Machine-learning estimates, not calculations

Calculations on TiC(100) with a Li(111) overlayer with ML-estimated r2SCAN+rVV10 yield a work of separation of 1.8 J m⁻².

With ML-estimated r2SCAN+rVV10, we obtain for P63/mmc Nb4AlC3(0001) on P-62m CaAgP(10-10) (remark: this method failed a lab check: work of separation) a work of separation of 3.2 J m⁻².

Calculations on O-terminated delafossite-type PtCoO₂(0001) covered by Fe(110) with ML-estimated r2SCAN+rVV10 (remark: this method has passed no lab check, and failed one on pairs that react) yield a work of separation of 4.1 J m⁻².

With ML-estimated r2SCAN+rVV10, we obtain for GeO₂(100) (rutile type) covered by Al(111) (remark: this method failed a lab check: a work of adhesion's change between two substrates) a work of separation of 1.5 J m⁻².